According to ML-r2SCAN+rVV10, 1L BiOBr contacted by Cu(111) has a work of separation without relaxation of 0.43 J/m2. According to ML-r2SCAN+rVV10, monolayer GeSe on Ru(11-20) has a work of separation without relaxation of 5.01 J/m2. According to ML-r2SCAN+rVV10, 1L h-BN contacted by Hf(10-10) has a work of separation without relaxation of 1.31 J/m2. According to ML-r2SCAN+rVV10, 1L MoSi₂N₄ contacted by Ta(110) has a work of separation without relaxation of 0.35 J/m2.